Estimated by a model fitted to DFT

* 4H-SiC [P63mc], As on Si's site next to Mg on Si's site: ML-estimated HSE06 hybrid DFT (remark: shallow levels aren't counted) (0/-1) thermodynamic transition level above the valence band edge 0.8 eV
* zincite (ZnO), Ca_Zn-S_O complex: ML-HSE06 hybrid DFT (remark: shallow levels aren't counted) (+2/0) thermodynamic transition level above the valence band edge 0.27 eV